Surrogate-model predictions for known or invented materials.

orthorhombic LiCoC (Pnma); ML-r2SCAN meta-GGA; total magnetic moment per atom 0.000 Bohr magnetons per atom
orthorhombic Zn₂Al₂S₅ (C222₁); ML-r2SCAN meta-GGA; total magnetic moment per atom 0.000 Bohr magnetons per atom
monoclinic K₂PuI₄Br₂ (C2/m); ML-r2SCAN+U; total magnetic moment per atom 0.001 Bohr magnetons per atom
tetragonal Li₄Y₃BiF₁₆ (P-4); ML-r2SCAN meta-GGA; total magnetic moment per atom 0.000 Bohr magnetons per atom